crystal; symmetry; system; theory; remark; result
Hf3Rh5/6H-SiC (000-1) interface; -; -; ML-r²SCAN; -; interfacial energy γ 1.54 J/m²
La5Al4; I4/mmm, no. 139; -; ML-r²SCAN; -; bare plasma frequency ωpl 2.29 eV
TiS2/single-layer WSe2; -; -; ML-r2SCAN+rVV10 with HSE06 band edges; this method failed a lab check; ΦBn 1.91 eV
MnFe4Te4; Pmm2, no. 25; neutral Te monovacancy, μ_Te at the Te-rich limit; ML-r²SCAN; -; defect formation energy 2.52 eV
orthorhombic NbB (010) on a monoclinic HfSe3 (001) substrate; -; -; ML-r2SCAN+rVV10; this method failed a lab check; interface separation energy 2.75 J/m²
interface of β-AlxIn1−xGaO3 (x = 0.75) with β-(AlxIn1−x)2O3 (x = 0.75) on a (010) β-Ga2O3 substrate; -; -; an ML model of a dielectric-dependent hybrid+SOC; this method failed a lab check; valence-band edge of β-Al0.75In0.25GaO3 above that of β-Al1.5In0.5O3 0.25 eV
amorphous SnxZr1−xO2 (x = 0.9) in contact with InGaP2; -; -; ML-r2SCAN with hybrid band edges; "a learned potential made the glass; this method failed a lab check"; ΔEc (Sn0.9Zr0.1O2 relative to InGaP2) -1.00 eV
Ni6FeO7; I-42d, no. 122; -; ML-r2SCAN+U; -; predicted band-gap energy 1.54 eV
Ag2Cd3F8; R-3m, no. 166; -; ML-r2SCAN+rVV10; -; predicted band-gap energy 1.44 eV
hexagonal MoTe2 (0001) on top of tetragonal PbTiO3 (100); -; -; ML-r2SCAN+rVV10 with HSE06 band edges; -; valence-band edge of MoTe2 above that of PbTiO3 0.75 eV
LiZnInTe3(1 1 0) surface; I-42d, no. 122; -; ML-r²SCAN; -; E_vac − E_VBM 5.67 eV
CsLi2ScO3; Ama2, no. 40; -; ML-r²SCAN; without LO-TO splitting; ω_max(Γ) 689 1/cm
ZrW2/InAlP2 (001) interface; -; -; ML-r2SCAN with HSE06 band edges; this method failed a lab check; ΦBn 0.92 eV
MgNi2Ge2P2O12; C2/c, no. 15; -; ML-r2SCAN+U; -; B0 149 GPa
melt-quenched amorphous Ge-O-N (N/(N+O) = 0.35); -; -; ML-r²SCAN; a learned potential made the glass; formation energy per atom (ΔEf) -1.49 eV atom⁻¹
chalcopyrite MgGeAs2 (110) on a tetragonal BaSrTi2O6 (100) [perovskite (110)] substrate; -; -; ML-r2SCAN+rVV10; this method failed a lab check; interface separation energy 1.26 J/m²
AgAl(PO4)F; C2/c, no. 15; -; ML-r²SCAN; without LO-TO splitting; ω_max(Γ) 1093 1/cm
NaCl-type scandium monoxide; -; neutral O monovacancy, μ_O at the O-rich limit; ML-r²SCAN; -; defect formation energy 6.41 eV
infinite-layer CaFeO2; P4/mmm, no. 123; T/K = 300; ML-r2SCAN+U; -; isotopically pure κph 10.0 W m-1 K-1
fcc rhodium; -; dilute Mo solute; ML-r²SCAN; -; solution energy relative to the elemental solute -1.04 eV
Na2NiO2; Immm, no. 71; -; ML-r2SCAN+U; -; static dielectric constant ε0 6.9
Cs3Co2Bi3As9; C2, no. 5; temperature: 300; ML-r2SCAN+rVV10; -; direction-averaged phonon thermal conductivity of the isotopically pure crystal at room temperature from the Boltzmann transport equation with r2SCAN 0.70 W m-1 K-1
Cu2InAlSeS3; P1; N on S's site; an ML model of the study of a defect (r2SCAN, against HSE06's band edges); further charges may be stable; mid-gap defect formation energy in the most favourable chemical-potential limit 2.19 eV
C6O3Cl6(1 2 0) surface; P2_12_12_1, no. 19; -; ML-r2SCAN+rVV10; -; E_vac − E_VBM 6.92 eV